## a-SiO2/(Tb,Zr)Ox/a-HfO2 (Tb:Zr = 75:25 in the interlayer)
ML-DFT (r2SCAN) results
remark: a learned potential made the glass; this method failed a lab check; the HfO2 is largely crystalline
threshold voltage shift ΔVth: -0.332 V

## amorphous SiO2/HfO2 with an oxide layer of 75% P and 25% Ga
ML-DFT (r2SCAN) results
remark: a learned potential made the glass; this method failed a lab check; the HfO2 is largely crystalline
threshold voltage shift ΔVth: -0.298 V

## a-SiO2/(Ce,Nd)Ox/a-HfO2 (Ce:Nd = 75:25 in the interlayer)
ML-DFT (r2SCAN) results
remark: a learned potential made the glass; this method failed a lab check; the HfO2 is largely crystalline
threshold voltage shift ΔVth: -0.490 V

## a-SiO2/(Mo,Mg)Ox/a-HfO2 (Mo:Mg = 75:25 in the interlayer)
ML-DFT (r2SCAN) results
remark: a learned potential made the glass; this method failed a lab check; the HfO2 is largely crystalline
threshold voltage shift ΔVth: -0.246 V

## a-SiO2/(Th,Sr)Ox/a-HfO2 (Th:Sr = 75:25 in the interlayer)
ML-DFT (r2SCAN) results
remark: a learned potential made the glass; this method failed a lab check; the HfO2 is largely crystalline
threshold voltage shift ΔVth: -0.614 V

## amorphous SiO2/HfO2 with an oxide layer of 75% W and 25% Sm
ML-DFT (r2SCAN) results
remark: a learned potential made the glass; this method failed a lab check; the HfO2 is largely crystalline
threshold voltage shift ΔVth: -0.257 V

## a-SiO2/(P,Ca)Ox/a-HfO2 (P:Ca = 75:25 in the interlayer)
ML-DFT (r2SCAN) results
remark: a learned potential made the glass; this method failed a lab check; the HfO2 is largely crystalline
threshold voltage shift ΔVth: -0.546 V

## a-SiO2/(V,Sr)Ox/a-HfO2 (V:Sr = 75:25 in the interlayer)
ML-DFT (r2SCAN) results
remark: a learned potential made the glass; this method failed a lab check; the HfO2 is largely crystalline
threshold voltage shift ΔVth: -0.470 V